Machine-learning estimates (not calculations)

When ScNb2AlO8 (space group Fdd2) is calculated with ML-r²SCAN with spin–orbit coupling, the r2SCAN gap with SOC is 3.25 eV.

When TlAg5F6 (space group C2/m) is calculated with ML-r²SCAN with spin–orbit coupling, the r2SCAN gap with SOC is 1.07 eV.

When Li3CaLa2VO8 (space group Cmcm) is calculated with ML-r²SCAN with spin–orbit coupling, the r2SCAN gap with SOC is 3.03 eV.

When sodium lutetium tetrafluoride (space group P-3) is calculated with ML-r²SCAN with spin–orbit coupling, the r2SCAN gap with SOC is 7.69 eV.

We ran ML-r²SCAN with spin–orbit coupling on W6H9Br2IN2 (space group P-1) and found that its r2SCAN gap with SOC is 1.00 eV.

We ran ML-r²SCAN with spin–orbit coupling on RbInBr6 (space group P1) and found that its r2SCAN gap with SOC is 2.36 eV.

When Na2CaZr6ZnN10 (space group Cmcm) is calculated with ML-r²SCAN with spin–orbit coupling, the r2SCAN gap with SOC is 0.86 eV.

When Sr2VO2F5 (space group P-1) is calculated with ML-r²SCAN with spin–orbit coupling, the r2SCAN gap with SOC is 3.54 eV.